Task: estimate the ML model of a dielectric-dependent hybrid+SOC result for BaTi0.5Ge0.5O3/CaTi0.75Ge0.25O3 on SrGeO3(001) (remark: this method failed a lab check).
Answer: valence band discontinuity ΔEv (positive if higher in BaTi0.5Ge0.5O3) 0.18 eV

Task: estimate the ML model of a dielectric-dependent hybrid+SOC result for PbZrO3/SrHfO3 on SrZrO3(001) (remark: this method failed a lab check).
Answer: valence band discontinuity ΔEv (positive if higher in PbZrO3) 1.26 eV

Task: estimate the ML model of a dielectric-dependent hybrid+SOC result for KxAg1−xSbO3 (x = 0.5)/AgNbO3 on LSAT(001) (remark: this method failed a lab check).
Answer: valence band discontinuity ΔEv (positive if higher in K0.5Ag0.5SbO3) -0.49 eV

Task: estimate the ML model of a dielectric-dependent hybrid+SOC result for β-(AlxGa1−x)2O3 (x = 0.625)/β-(AlxIn1−x)2O3 (x = 0.75) on β-Al0.75In0.5Ga0.75O3(010) (remark: this method failed a lab check).
Answer: valence band discontinuity ΔEv (positive if higher in β-Al1.25Ga0.75O3) 0.20 eV

Task: estimate the ML model of a dielectric-dependent hybrid+SOC result for β-Ga2O3/β-AlGaO3 on β-Al0.5In0.5GaO3(001) (remark: this method failed a lab check).
Answer: valence band discontinuity ΔEv (positive if higher in β-Ga2O3) 0.11 eV

Task: estimate the ML model of a dielectric-dependent hybrid+SOC result for BaxCa1−xZrO3 (x = 0.5)/PbHfO3 on La0.5Bi0.5In0.5Y0.5O3(001) (remark: this method failed a lab check).
Answer: valence band discontinuity ΔEv (positive if higher in Ba0.5Ca0.5ZrO3) -1.16 eV

Task: estimate the ML model of a dielectric-dependent hybrid+SOC result for BaxPb1−xSnO3 (x = 0.5)/SrGeO3 on PrScO3(001) (remark: this method failed a lab check).
Answer: valence band discontinuity ΔEv (positive if higher in Ba0.5Pb0.5SnO3) -0.12 eV

Q: What does an ML model of a dielectric-dependent hybrid+SOC give for LaYO3/LaAlxY1−xO3 (x = 0.5) on SrTiO3(001) (remark: this method failed a lab check)?
A: The valence band discontinuity ΔEv (positive if higher in LaYO3) is 0.09 eV.